Formula & Space group & Theory & Effective hole mass [m₀] \\
\hline
InIBr4 & C2/c, monoclinic & ML-r2SCAN+rVV10 & 3.9 \\